Machine-learning estimates, not calculations

## Pm-3m Ti3AlN(110) on P-4m2 AlGaAs2(100) [zincblende (110)]
surrogate r2SCAN+rVV10 results
remark: this method failed a lab check: work of separation
work of separation W_sep: 3.4 J/m^2

## Au(111) on Li2O(110) (antifluorite structure)
surrogate r2SCAN+rVV10 results
remark: this method failed a lab check: a work of adhesion's change between two substrates
work of separation W_sep: 0.9 J/m^2

## D88 Ti5Si3 (0001)/B2 TiRe (100)
surrogate r2SCAN+rVV10 results
work of separation W_sep: 5.2 J/m^2

## hexagonal La (0001)/antiperovskite K3OI (100)
surrogate r2SCAN+rVV10 results
remark: this method failed a lab check: work of separation
work of separation W_sep: 1.3 J/m^2

## P4/mmm MnIr(110) on Fd-3m NdPt2(110)
surrogate r2SCAN+rVV10 results
work of separation W_sep: 3.6 J/m^2

## face-centered cubic Ag (100)/chalcopyrite MgGeAs2 (100)
surrogate r2SCAN+rVV10 results
remark: this method failed a lab check: work of separation
work of separation W_sep: 1.1 J/m^2

## antiperovskite Ti3InN (110)/fcc Pt (110)
surrogate r2SCAN+rVV10 results
work of separation W_sep: 6.6 J/m^2

## hexagonal Tm (0001)/orthorhombic NbB (010)
surrogate r2SCAN+rVV10 results
work of separation W_sep: 3.6 J/m^2